{"formula": "tetragonal Ba₂ScTe₂ClO", "sg": "P4/nmm, no. 129", "xc": "ML-r2SCAN", "optical permittivity ε_opt": 5.8}
{"formula": "tetragonal Sr₂AlGaHg₂(001) surface", "sg": "I4̄2m, no. 121", "xc": "ML-r2SCAN", "γ_surf [J/m2]": 0.6}
{"formula": "PbLaAuS3", "sg": "Cmcm", "xc": "ML-r2SCAN+rVV10, without spin-orbit coupling, averaged at 300 K, over all directions", "direction-averaged hole mass [m_e]": 0.8}
{"formula": "monoclinic Sn₂ZrO₆", "sg": "P2₁/c, no. 14", "xc": "ML-r2SCAN", "shear modulus of elasticity [GPa]": 90}
{"formula": "orthorhombic FeAl₆(111) on top of tetragonal MgSiAs₂(101), lattice match 2", "xc": "ML-r2SCAN+rVV10 with HSE06 band edges", "remark": "this method failed a lab check", "electron injection barrier [eV]": 0.8}
{"formula": "Y6SeS5", "sg": "C2/m", "xc": "ML-r2SCAN", "plasma energy [eV]": 4.6}
{"formula": "cubic quicklime (CaO)", "sg": "Fm3̄m, no. 225", "case": "(100) surface", "xc": "ML-r2SCAN+rVV10", "ionization potential [eV]": 4.3}
{"formula": "Zr2Sn", "sg": "P63/mmc", "case": "(11-20) surface", "xc": "ML-r2SCAN+rVV10", "γ_surf [J/m2]": 1.6}
{"formula": "GaAs/Hg0.4375Zn0.5Mg0.0625Se on GaAs(001)", "xc": "ML-HSE06 + spin-orbit coupling", "remark": "this method failed a lab check", "valence band offset Ev(GaAs) − Ev(Hg₀.₄₃₇₅Zn₀.₅Mg₀.₀₆₂₅Se) [eV]": 0.4}
{"formula": "antipovite (Cu₅O₂(PO₄)₂)", "case": "(001) surface, from the bulk band edges", "xc": "ML-HSE06", "ionization potential [eV]": 7.8}
{"formula": "orthorhombic Na₃Ca₂HoO₆(010) surface", "sg": "Fddd, no. 70", "case": "from the bulk band edges", "xc": "ML-r2SCAN", "remark": "4f levels left out", "ionization potential [eV]": 4.3}
{"formula": "orthorhombic Mg₃Te₃Ru₈(100) surface", "sg": "Immm, no. 71", "xc": "ML-r2SCAN", "work function Φ [eV]": 4.2}